Values estimated by a neural network (not calculations).

ML-DFT-HSE06 gives P15Rb (P-1, triclinic) an estimated band gap of 2.02 eV.
ML-DFT-HSE06 predicts that Sr5ScTi4O15 (Cm) has an estimated band gap of 0.05 eV.
ML-GW (G0W0 from r2SCAN) gives ordered Sn0.25Ge0.5Si0.25 (I-42d, tetragonal) an estimated band gap of 0.97 eV.
ML-DFT-HSE06 gives CsKPt2S5 (P-1, triclinic) an estimated band gap of 2.33 eV.
ML-DD-r2SCANH with spin-orbit coupling gives B4BeS7 (C2, monoclinic) an estimated band gap of 3.48 eV.
ML-HSEsol predicts that AlCo7Mg8Sb16 (I-4, tetragonal) has an estimated band gap of 0.04 eV.
ML-DFT-HSE06 gives cesium hexafluoroosmate(IV) (P-3m1, trigonal) an estimated band gap of 2.31 eV.
ML-GW (G0W0 from r2SCAN) predicts that Al6Cu5LiTe12 (P2221, orthorhombic) has an estimated band gap of 1.96 eV.
ML-DFT-HSE06 gives S6TiW3 (P6322, hexagonal) an estimated band gap of 0.57 eV.
ML-HSE06 with spin-orbit coupling predicts that AuIn3Li3Pt3SnTi4 (R3m, rhombohedral) has an estimated band gap of 0.95 eV.
ML-DFT-HSE06 predicts that Ca3MgS4 (I-43m, cubic) has an estimated band gap of 3.66 eV.
ML-DFT-HSE06 gives Br6LiRb2Tl (Pm, monoclinic) an estimated band gap of 2.13 eV.
an ML model of an optimally tuned hybrid with spin-orbit coupling gives Be2HNa3O14Si5 (C2, monoclinic) an estimated band gap of 9.16 eV.
an ML model of an optimally tuned hybrid with spin-orbit coupling gives dysprosium orthotantalate (P-421m, tetragonal) (remark: 4f levels left out) an estimated band gap of 5.79 eV.
ML-DFT-HSE06 predicts that Br26Ge24Ni (P-1, triclinic) has an estimated band gap of 1.48 eV.
ML-DFT-HSE06 predicts that BaZr4O9 (P-6c2) has an estimated band gap of 5.10 eV.